However they are worded, all statements below give machine-learned estimates of the named method's results, not calculations or measurements. Some random noise has been added.

For the work of separation after relaxation of Co-ended FeSi-type CoSi(111) covered first with 1.3e15 atoms/cm² of Cl and then with CoAl(110) (remark: this method has passed no lab check, and failed one on pairs that react), ML-estimated r2SCAN+rVV10 yields about 1.0 J/m2.
Applied to the Cu(111)/In2O3(01-12) (corundum structure) stack with 5.5 O atoms per square nanometre between the layers (remark: not checked against measurements), ML-estimated r2SCAN gives the relaxed interfacial work of separation as about 1.2 J/m².
According to ML-estimated r2SCAN, the work of adhesion (energy per area to part the interface into relaxed surfaces, leaving the impurity where the energy is lower) for a film of Rh(111) on Hf-ended orthorhombic perovskite-type SrHfO3(101) with 9.0 S atoms per square nanometre at the interface (remark: not checked against measurements) equals 0.2 J/m².
The ML-estimated r2SCAN functional places the work of separation (relaxed separated slabs minus the joined interface, per unit area, with the impurity on its preferred side) for an interface holding 8.0 atoms of Cl per square nanometre between Cu(111) and Al-ended 211 MAX-type Nb2AlC(0001) (remark: not checked against measurements) at 0.3 J/m².
Using ML-estimated r2SCAN, we find that the work of separation (relaxed separated slabs minus the joined interface, per unit area, with the impurity on its preferred side) for an overlayer of Fe(110) on Co-ended FeSi-type CoSi(111) with C at a coverage of 2/3 ML at the buried interface (remark: not checked against measurements) is 3.05 J/m2.
Entry for the In(101)-on-ζ-Fe2N-type Mo2C(111) interface carrying an amount of H equivalent to 1.10 ML (remark: not checked against measurements): ML-estimated r2SCAN relaxed adhesion energy (work per area to split the interface, minimized over which surface keeps the impurity) = 0.91 J/m².
For reference, the ML-estimated r2SCAN+rVV10 relaxed separation energy per unit area for an interface holding an amount of N equivalent to 1/3 ML between CuPd(110) and bixbyite-type In2O3(110) (remark: this method failed a lab check: a work of adhesion's change between two substrates) is 0.4 J/m².
The relaxed film-substrate work of separation obtained with ML-estimated r2SCAN for a film of Ti(0001) on rutile-type ZnF2(100) with Cl at a coverage of 0.60 ML at the interface (remark: not checked against measurements) is 0.60 J/m².
Going by ML-estimated r2SCAN+rVV10, the relaxed adhesion energy (work per area to split the interface, minimized over which surface keeps the impurity) for the TiN(001)/TiO2-ended cubic perovskite-type SrTiO3(001) stack with 6.6e14 atoms/cm² of P between the layers (remark: this method failed a lab check: a work of adhesion's change between two substrates) should be 0.7 J/m².
Result for rock salt-type ZrN(001) coated with Sn(100), with 8.6 atoms of O per square nanometre at the boundary (remark: not checked against measurements), ML-estimated r2SCAN level, film-substrate work of separation (including relaxation, with the impurity remaining on the surface where it is more stable): 0.1 J/m2.
Within ML-estimated r2SCAN, the relaxed separation work for the Cr(110)/A-type sesquioxide-type La2O3(0001) junction incorporating Cr at a coverage of 2/3 ML (remark: not checked against measurements) comes to about 2.1 J/m2.
The short answer is that the ML-estimated r2SCAN+rVV10 relaxed separation work for Au(111) on TiO2-ended SrTiO3(001) (cubic perovskite structure) with 1.2e15 atoms/cm² of Al trapped beneath the film (remark: this method failed a lab check: a work of adhesion's change between two substrates) is about 1.53 J/m².
The ML-estimated r2SCAN+rVV10 result for the relaxed separation energy per unit area of the CuAu(101)/Hf-ended aluminium diboride-type HfB2(0001) interface with 1.2e15 atoms/cm² of Al (remark: this method has passed no lab check, and failed one on pairs that react) is about 3.01 J/m2.
For the relaxed separation work (lower of the values for leaving the impurity on the film or on the substrate) of A-type sesquioxide-type La2O3(0001) covered first with C at 1.00 monolayer coverage and then with Sb(0001) (remark: not checked against measurements), ML-estimated r2SCAN yields 0.1 J/m².
